Rough figures, taken from calculations and perturbed at random

| formula | space group | case | theory | complex binding energy (Fermi level in the middle of the gap, energy cost of separating the pair) [eV] |
|---|---|---|---|---|
| wurtzite GaN | P63mc | Sc on Ga's site next to Zn on Ga's site | approximate DFT-HSE06 | 0.25 |